K14Mn7Si7SnS29 in Fddd
functional: ML-r²SCAN+rVV10
mh*: 16.4 m_0

TlVGeBr3Cl3 in Pmm2
functional: ML-r²SCAN+U+rVV10
mh*: 1.30 m_0

Al3In2Ga3As8 in P21/c
functional: ML-r²SCAN+rVV10
mh*: 0.49 m_0

Li6CrCl8 in I4/mmm
functional: ML-r²SCAN+U+rVV10
mh*: 4.1 m_0

K2Cd3Br8 in C2/m
functional: ML-r²SCAN+rVV10
mh*: 4.6 m_0

NaZnBr3 in R-3
functional: ML-r2SCAN
mh*: 3.02 m_0

Sc3RhS6 in F222
functional: ML-r²SCAN+rVV10, without spin-orbit coupling, averaged at 300 K, over all directions
mean hole effective mass mh*: 1.21 m_0

C12H15NSe8Cr in P21
functional: ML-r²SCAN+rVV10
mh*: 5.0 m_0